Predictions of a model fitted to DFT for materials that may not exist.

crystal, space group, theory, minimum plasma frequency [eV]
trigonal Nb3NiPdRh, P31m, ML-r²SCAN, 4.24
Y6Bi2P3S, C2/m, ML-r²SCAN, 2.57
hexagonal AlGa6Si2Rh27, P6/mmm, ML-r²SCAN, 3.24
orthorhombic AcAu3Ga2, Pnma, ML-r²SCAN, 2.73
rhombohedral SrCo3Ge3, R-3, ML-r²SCAN, 1.42
tetragonal ScTiZnPt, P4mm, ML-r²SCAN, 2.73
tetragonal VMn5Si2, P4/mmm, ML-r²SCAN, 2.61
orthorhombic Pa3Pt2Al9, Immm, ML-r²SCAN, 1.77
tetragonal Sr2ScGa3Cu6Ni4Pt9, P-4m2, ML-r²SCAN, 2.35
orthorhombic Sc3BiO, Cmcm, ML-r²SCAN, 1.75
Sr2TeIr, R3m, ML-r2SCAN+rVV10, 1.41
rhombohedral LaYSc8S16, R-3m, ML-r²SCAN, 1.22